Surrogate-model predictions

| formula | theory | remark | ideal work of separation [J m-2] |
|---|---|---|---|
| Pmmn Cu3Sn(021)/Im-3m Fe(110) | surrogate r²SCAN+rVV10 | - | 3.07 |
| P-3m1 Ti2O(10-10)/P41212 SiO2(101) | surrogate r²SCAN+rVV10 | this method failed a lab check: work of separation | 3.37 |
| P6/mmm BaAg5(0001)/P63mc PbI2(0001) [4H polytype] | surrogate r²SCAN+rVV10 | this method failed a lab check: work of separation | 0.41 |
| Fm-3m Ni(111)/Fm-3m RbF(100) | surrogate r²SCAN+rVV10 | this method failed a lab check: work of separation | 0.33 |
| Pm-3m PaIr3(111)/Fm-3m ScSb(100) | surrogate r²SCAN+rVV10 | - | 2.47 |
| Cmcm ZrTe5(010) on Fm-3m Ir(111) | surrogate r²SCAN+rVV10 | - | 1.32 |
| Pm-3m FeCo(110)/P-3m1 MgBe2N2(0001) | surrogate r²SCAN+rVV10 | this method failed a lab check: work of separation | 1.34 |
| P63/m LaBr3(10-10)/P4/mmm K2PdCl4(100) | surrogate r²SCAN+rVV10 | - | 0.24 |
| Fm-3m Rh(110) on Pm-3m TbZn(100) | surrogate r²SCAN+rVV10 | - | 4.82 |
| Fdd2 Y3Ge5(011) on C2/c Ba2ZnO3(001) | surrogate r²SCAN+rVV10 | this method failed a lab check: work of separation | 1.61 |
| Fd-3m LaNi2(100) on P4/nmm ZrSiS(001) | surrogate r²SCAN+rVV10 | - | 1.84 |
| P6/mmm ScB2(10-11)/Fm-3m NbN(100) | surrogate r²SCAN+rVV10 | - | 2.32 |
| Fd-3m Ti2C(100)/Imma SiB3(100) | surrogate r²SCAN+rVV10 | this method failed a lab check: work of separation | 4.07 |
| P-3m1 PtSe2(0001) on P-3m1 Ti2O(10-10) | surrogate r²SCAN+rVV10 | - | 2.96 |
| Fm-3m NbC(100)/I-4 BPO4(100) | surrogate r²SCAN+rVV10 | this method failed a lab check: work of separation | 0.41 |
| V(110)/sinoite-type Si2N2O(110) | surrogate r²SCAN+rVV10 | this method failed its lab check | 2.82 |